Surrogate-model predictions

1. rutile tin(IV) oxide, complex of a silicon-on-tin substitution and a fluorine-on-oxygen substitution (Si_Sn–F_O): ML-estimated HSE binding energy (positive if they attract) (F_O(+1) + Si_Sn(+1) → F_O–Si_Sn(+2)) 0.06 eV
2. β-gallium sesquioxide, complex of a molybdenum-on-gallium substitution and an iron-on-gallium substitution (Mo_Ga–Fe_Ga): estimated HSE binding energy (positive if they attract) (Fe_Ga(-1) + Mo_Ga(0) → Fe_Ga–Mo_Ga(-1)) 0.05 eV